Estimated by a model fitted to DFT

[surrogate HSE06 hybrid DFT] zincblende GaP (#216), F(P)-S(P) pair: pair binding energy ((F(P)-S(P))• from F(P)× + S(P)•, positive if bound) = 0.57 eV
[ML-HSE06 hybrid DFT] alpha-quartz SiO₂ (#154), Si(O)-Crᵢ pair (remark: shallow levels aren't counted): charge-state transition level (0/−1) referenced to the VBM = 5.86 eV